Estimated by a model fitted to DFT

Calculations on rhombohedral CuRhO$_{2}$(01$\bar{1}$2) on a cubic CdS(100) substrate with ML-predicted r2SCAN+rVV10 yield a work of separation per unit area of 1.29 J/m².
Calculations on cubic GaN(100) on a tetragonal Sr$_{4}$P$_{2}$O(110) substrate with ML-predicted r2SCAN+rVV10 yield a work of separation per unit area of 2.28 J/m².
Calculations on cubic NiAl(110) on an α-Ti$_{2}$Se(100) substrate with ML-predicted r2SCAN+rVV10 yield a work of separation per unit area of 2.57 J/m².
With ML-predicted r2SCAN+rVV10, we obtain for rhombohedral KNdS$_{2}$(0001) on a cubic GaSb(111)B substrate a work of separation per unit area of 0.53 J/m².